Machine-learning estimates, not calculations

## L10 NbIr(110) on an orthorhombic NiSi(001) substrate
estimated r²SCAN+rVV10 results
work per unit area to separate the interface into two free surfaces: 4.35 J/m²